## W3Si on amorphous HfO2
ML-r²SCAN results
remark: a learned potential made the glass
unrelaxed work of separation: 2.1 J m-2

## crystalline Mo3TiC4 on a-ZrO2
ML-r²SCAN results
remark: a learned potential made the glass
unrelaxed work of separation: 1.4 J m-2

## Pb3Sn on amorphous SiO2
ML-r²SCAN results
remark: a learned potential made the glass
unrelaxed work of separation: 0.0 J m-2

## crystalline NbTc on a-HfO2
ML-r²SCAN results
remark: a learned potential made the glass
unrelaxed work of separation: 2.8 J m-2